# A fitted model's guesses for possibly hypothetical materials

| Crystal | Theory | Interface energy [J/m2] |
|---|---|---|
| Ir on top of Ga2AsSb(001) | ML-r²SCAN | 0.68 |